# Learned estimates of DFT results (not simulated directly)

We ran ML-r2SCAN on FeCo<sub>3</sub>Ge<sub>4</sub> in Im-3m and found that its predicted band gap is 0.00 eV.

When Na3YLuC19 in I-42m is calculated with ML-r2SCAN, the predicted band gap is 0.00 eV.

When BaTa<sub>2</sub>Se<sub>6</sub> in P-31m is calculated with ML-r2SCAN+rVV10, the predicted band gap is 1.00 eV.

We ran ML-r2SCAN on CaLaMn<sub>4</sub>Cu<sub>4</sub>Ge<sub>4</sub> in P3m1 and found that its predicted band gap is 0.00 eV.

We ran ML-r2SCAN on (N<sub>2</sub>H<sub>6</sub>)(SbF<sub>3</sub>)F<sub>2</sub> in Pnn2 and found that its predicted band gap is 5.31 eV.

We ran ML-r2SCAN+rVV10 on Cs<sub>4</sub>TlAsCl<sub>12</sub> in P4/mmm and found that its predicted band gap is 0.66 eV.

When CaNi2B2 in C2/c is calculated with ML-r2SCAN+D4, the predicted band gap is 0.00 eV.

When CsBa<sub>2</sub>PuS<sub>4</sub>Cl in P2<sub>1</sub>/c is calculated with ML-r2SCAN+rVV10, the predicted band gap is 0.68 eV.

When Sr<sub>5</sub>Tc<sub>5</sub>O<sub>13</sub> in P4/m is calculated with ML-r2SCAN, the predicted band gap is 0.00 eV.

We ran ML-r2SCAN on TaWCN in P-6m2 and found that its predicted band gap is 0.00 eV.

We ran ML-r2SCAN on La3Zn3Sn2Se2 in I213 and found that its predicted band gap is 0.00 eV.

When K2Ti4O9 in P-1 is calculated with ML-r2SCAN+rVV10, the predicted band gap is 3.63 eV.

We ran ML-r2SCAN on Na<sub>3</sub>N<sub>2</sub> in P6<sub>3</sub>/mmc and found that its predicted band gap is 0.00 eV.

When Ti<sub>4</sub>TaBi<sub>2</sub> in I4/mcm is calculated with ML-r2SCAN, the predicted band gap is 0.00 eV.

We ran ML-r2SCAN on CuScW<sub>2</sub>O<sub>8</sub> in P-1 and found that its predicted band gap is 1.18 eV.

We ran ML-r2SCAN+rVV10 on Cu<sub>6</sub>Si<sub>4</sub>As<sub>6</sub>O<sub>9</sub> in P-42m and found that its predicted band gap is 0.00 eV.